Calculated results with some random noise added

compound, space group, system, method, result
monoclinic HfO2, -, In on Hf's site next to Zr on Hf's site, approximate HSE06, transition level above valence band (0/-1) 0.75 eV
HfZrO4, Pc, "W on Hf's site, an ordered alloy", approximate HSE06, E(+1/0) − E_VBM 3.38 eV